Estimates for ideal, clean interfaces

a TaNi2(112) [I4/mmm]/CoGa3(100) [P42/mnm] stack was studied in surrogate r²SCAN+rVV10, where its interfacial work of separation equals 3.9 J/m². a NbGe2(10-10) [P6222]/HfSi(001) [Pnma] stack was studied in surrogate r²SCAN+rVV10, where its interfacial work of separation equals 2.9 J/m². Within surrogate r²SCAN+rVV10, a Rb2PtCl6(100) [Fm-3m]/Ba2ZnSb2(010) [Ibam] stack is found to have an interfacial work of separation of 0.5 J/m². a LaMg(110) [Pm-3m]/Ag2SO4(011) [Fddd] stack was studied in surrogate r²SCAN+rVV10 (remark: this method failed a lab check: work of separation), where its interfacial work of separation equals 2.7 J/m².